Surrogate-model predictions

ML-predicted HSE06 hybrid DFT run on gallium arsenide GaAs, nearest-neighbor Cu_Ga–La_Ga pair finished: pair binding energy for E_F = E_v + E_g/2 (positive = bound) = 0.12 eV
ML-predicted HSE06 hybrid DFT run on baddeleyite (O2Zr), nearest-neighbor Fe_Zr–W_Zr pair finished: pair binding energy for Fe_Zr^- + W_Zr^2+ -> (Fe_Zr–W_Zr)^+ (positive = bound) = 0.53 eV
ML-predicted HSE06 hybrid DFT run on β-Ga2O3, nearest-neighbor Nb_Ga–Zn_Ga pair (remark: shallow levels aren't counted) finished: E(0/−) - E_VBM = 4.06 eV
surrogate HSE06 hybrid DFT run on cuprite Cu2O, nearest-neighbor N_O–Sr_Cu pair (remark: shallow levels aren't counted) finished: E(+/0) - E_VBM = 0.18 eV
ML-predicted HSE06 hybrid DFT run on gallium nitride GaN, nearest-neighbor Be_Ga–N_i pair finished: pair binding energy for neutral defects (positive = bound) = 3.18 eV
surrogate HSE06 hybrid DFT run on CuAu-I ordered As2GaIn, nearest-neighbor Mn_Ga–Sc_Ga pair, ordered alloy finished: pair binding energy for n-type limit, E_F = E_c (positive = bound) = 0.03 eV
ML-predicted r2SCAN meta-GGA run on rhombohedral LiO3Ta (space group #161), interstitial tin diffusion, 2+ charge state finished: migration barrier = 1.69 eV
ML-HSE06 hybrid DFT run on rutile GeO2 (space group #136), nearest-neighbor Sb_Ge–Y_Ge pair (remark: shallow levels aren't counted) finished: E(+/0) - E_VBM = 0.34 eV